Estimates for ideal, clean interfaces

Q: What does ML-r2SCAN+rVV10 give for a film of hexagonal Ho(0001) on tetragonal W5Si3(110)?
A: The ideal work of separation is 3.76 J m⁻².

Q: What does ML-r2SCAN+rVV10 give for Pnma NiGe(001) on Fm-3m Co2MnGe(100)?
A: The ideal work of separation is 3.58 J m⁻².

Q: What does ML-r2SCAN+rVV10 give for Pb(001) on a NbN(001) substrate (remark: this method has passed no lab check, and failed one on pairs that react)?
A: The ideal work of separation is 0.95 J m⁻².

Task: estimate the ML-r2SCAN+rVV10 result for Ag(001) on a NiSi2(110) substrate (remark: this method has passed no lab check, and failed one on pairs that react).
Answer: ideal work of separation 2.05 J m⁻²

Q: What does ML-r2SCAN+rVV10 give for P6/mmm YCu5(10-10) on Pnma BaCu2S2(100) (remark: this method failed a lab check: work of separation)?
A: The ideal work of separation is 2.92 J m⁻².

Task: estimate the ML-r2SCAN+rVV10 result for a film of rock-salt NiO(100) on half-Heusler HoNiSb(110).
Answer: ideal work of separation 1.31 J m⁻²

Task: estimate the ML-r2SCAN+rVV10 result for a film of D0a TaNi3(001) on tetragonal ZrSiS(001).
Answer: ideal work of separation 1.98 J m⁻²

Task: estimate the ML-r2SCAN+rVV10 result for La(001) on TiO2(001) (anatase structure) (remark: this method failed a lab check: a work of adhesion's change between two substrates).
Answer: ideal work of separation 2.21 J m⁻²

Task: estimate the ML-r2SCAN+rVV10 result for a film of rhombohedral Bi(0001) on orthorhombic Cu3Ge(100).
Answer: ideal work of separation 0.91 J m⁻²

Q: What does ML-r2SCAN+rVV10 give for a film of trigonal SiTe2(0001) on fcc Al(110)?
A: The ideal work of separation is 1 J m⁻².

Task: estimate the ML-r2SCAN+rVV10 result for a film of C15 ScNi2(110) on cubic SiGe(110) (remark: this method failed a lab check: work of separation).
Answer: ideal work of separation 3.62 J m⁻²

Task: estimate the ML-r2SCAN+rVV10 result for Ba(110) on an YAlO3(001) substrate (remark: this method failed a lab check: a work of adhesion's change between two substrates).
Answer: ideal work of separation 0.9 J m⁻²

Q: What does ML-r2SCAN+rVV10 give for P63/mmc TaS2(0001) on P-6m2 LiPd(10-10)?
A: The ideal work of separation is 2.12 J m⁻².

Task: estimate the ML-r2SCAN+rVV10 result for a film of orthorhombic Mo2C(010) on C40 TaGe2(10-10).
Answer: ideal work of separation 4.03 J m⁻²

Task: estimate the ML-r2SCAN+rVV10 result for a film of tetragonal NbAs(103) on tetragonal ZrAl3(001).
Answer: ideal work of separation 2.24 J m⁻²

Task: estimate the ML-r2SCAN+rVV10 result for a film of cubic BaSnO3(100) on anti-Ruddlesden-Popper Ca4P2O(001).
Answer: ideal work of separation 1.74 J m⁻²

Q: What does ML-r2SCAN+rVV10 give for a film of tetragonal Ba2CaWO6(112) on orthorhombic Sc2Te3(001)?
A: The ideal work of separation is 0.98 J m⁻².

Task: estimate the ML-r2SCAN+rVV10 result for a film of TaN(10-11) [P-62m] on fcc Pb(100).
Answer: ideal work of separation 1.42 J m⁻²

Q: What does ML-r2SCAN+rVV10 give for Fm-3m InTe(111) on R-3m NaTmS2(10-14) (remark: this method failed a lab check: work of separation)?
A: The ideal work of separation is 0.64 J m⁻².

Q: What does ML-r2SCAN+rVV10 give for a film of cubic BaO(100) on cubic CaSe(100)?
A: The ideal work of separation is 0.48 J m⁻².

Q: What does ML-r2SCAN+rVV10 give for a film of monoclinic ZrO2(110) on zircon-type HfSiO4(110)?
A: The ideal work of separation is 1.31 J m⁻².

Task: estimate the ML-r2SCAN+rVV10 result for Fm-3m Co(111) on I4/mmm Ba2ZrS4(101) (remark: this method failed a lab check: work of separation).
Answer: ideal work of separation 1.12 J m⁻²

Q: What does ML-r2SCAN+rVV10 give for P63/mmc Pt2B(0001) on R-3m Ba3Nb2O8(0001) (remark: this method failed a lab check: work of separation)?
A: The ideal work of separation is 0.57 J m⁻².

Q: What does ML-r2SCAN+rVV10 give for Pc Ag2ZnSiS4(010) on Fm-3m CeO2(111)?
A: The ideal work of separation is 0.83 J m⁻².